Machine-learning estimates, not calculations

crystal; space group; system; functional; remark; result
theta-Al2O3; -; yttrium–cobalt complex (Y_Al–Co_i); surrogate HSE06; shallow levels aren't counted; charge-state transition level (0/-1) referenced to the VBM 5.97 eV
monoclinic ZrO2; P21/c; Re on Zr's site next to Ti on Zr's site; ML-predicted HSE06; shallow levels aren't counted; charge-state transition level (+3/+2) referenced to the VBM 2.24 eV
cubic diamond (C); -; vacancy–sodium complex (V_C–Na_i); surrogate HSE06; shallow levels aren't counted; charge-state transition level (+1/0) referenced to the VBM 0.82 eV
A-type La2O3; -; scandium–silicon complex (ScLa–SiLa); estimated HSE06; shallow levels aren't counted; charge-state transition level (+2/+1) referenced to the VBM 0.58 eV
alpha-quartz SiO2; P3221; interstitial K next to interstitial O; ML-HSE06; shallow levels aren't counted; charge-state transition level (+2/+1) referenced to the VBM 0 eV
4H-SiC; -; bismuth–scandium complex (BiSi–ScSi); ML-estimated HSE06; shallow levels aren't counted; charge-state transition level (+1/0) referenced to the VBM 0.14 eV
α-quartz GeO2; P3121, No. 152; carbon–niobium complex (CO–NbGe); surrogate HSE06; shallow levels aren't counted; charge-state transition level (+2/+1) referenced to the VBM 1.85 eV
o-HfO2; Pca21, No. 29; lutetium–zirconium complex (LuHf–ZrHf); surrogate HSE06; shallow levels aren't counted; charge-state transition level (+1/0) referenced to the VBM 0.46 eV